Properties predicted by machine learning for known or invented materials

Ga(SN4)2 in C2/m was studied in ML-r²SCAN+U+rVV10 and PBEsol+U, where its static ε_r equals 7.1.